{"formula": "monoclinic Fe4O(CrO4)2", "sg": "P21/c", "xc": "ML-r2SCAN+U shifted to the HSE06 gap", "589 nm absorption coefficient due to k-conserving transitions [per μm]": 0.0}